Machine-learning estimates, not calculations

With ML-predicted r2SCAN, we obtain for migration of interstitial Ti in Si3N4 (P63/m) (β-phase, charge 0) a migration barrier of 0.66 eV.
With ML-predicted r2SCAN, we obtain for interstitial W atoms, q = +4 in rhombohedral YOF an energy barrier for diffusion (excluding formation) of 2.27 eV.
With ML-HSE06, we obtain for the Mn-on-In substitution next to a single F interstitial in zinc-blende InP a binding energy evaluated at the valence band's top of 0.3 eV.
With ML-r2SCAN, we obtain for S on interstitial sites in the 0 charge state in zinc-blende GaSb a migration barrier of 0.82 eV.
With ML-estimated r2SCAN, we obtain for the +2 state of Pd on interstitial sites in CaF2 (fluorite-type) a hopping barrier for long-range diffusion of 2.14 eV.
With ML-HSE06, we obtain for a chlorine interstitial beside a beryllium atom at an interstitial site in β-Ga2O3 a complex binding energy for total charge +2 of 0.31 eV.
Calculations on Sr substituting for Sc and a single Ca atom replacing Sc side by side in cubic Sc2O3 (Ia-3) with ML-predicted HSE06 yield a binding energy with pair and constituents neutral of 0.72 eV.
Calculations on a vacant Zn site beside Ca substituting for Zn in wurtzite ZnO with estimated HSE06 yield a reaction energy gain for Ca_Zn(0) + v_Zn(+1) → Ca_Zn–v_Zn(+1) of 0.56 eV.
Calculations on F substituting for O adjacent to an interstitial Cr atom in α-quartz SiO2 with ML-predicted HSE06 (remark: shallow levels aren't counted) yield a transition level above valence band (0/-1) of 6.04 eV.
Calculations on the Hf-on-Zn substitution as a nearest neighbour of the As-on-Zn substitution in zinc-blende ZnS (F-43m) with ML-estimated HSE06 (remark: shallow levels aren't counted) yield a thermodynamic +3/+1 level above the valence band of 1.24 eV.
With ML-predicted HSE06, we obtain for an interstitial Mn atom as a nearest neighbour of a single Sr atom replacing C in diamond a charge-neutral pair binding energy of 6.18 eV.
Calculations on O on Hf's site next to interstitial Co in HfZrO4 (Pc) (an ordered alloy) with ML-estimated HSE06 yield a stabilization energy of the pair in O_Hf(-2) + Co_i(0) → O_Hf–Co_i(-2) of 2.56 eV.
Calculations on a chromium atom at an interstitial site beside lithium replacing a tin atom in rutile SnO2 (P42/mnm) with estimated HSE06 yield a complex binding energy, Li_Sn(-2) + Cr_i(+2) → Li_Sn–Cr_i(0) of 4.64 eV.
Calculations on K occupying one Si site directly beside the Si-on-C substitution in 4H-SiC with ML-predicted HSE06 yield a binding energy (positive if they attract) (K_Si(-2) + Si_C(0) → K_Si–Si_C(-2)) of 0.69 eV.
With ML-estimated HSE06, we obtain for Fe on Zr's site next to Sc on Zr's site in monoclinic ZrO2 a neutral complex dissociation energy of 0.65 eV.
With ML-predicted HSE06, we obtain for substitutional C on the P sublattice paired with a Be atom at an interstitial site in cubic GaP a binding energy at E_F = the conduction band's bottom of 0.44 eV.